1. ZnAu15Ag40 [P1]: ML-DFT (r2SCAN) formation energy from the elements -0.05 eV/atom
2. hafnon (HfSiO4), Si_i center, under the most favorable growth conditions for the defect: ML-r²SCAN with HSE06 band edges (remark: further charges may be stable) defect formation energy E^f for a mid-gap Fermi level 5.09 eV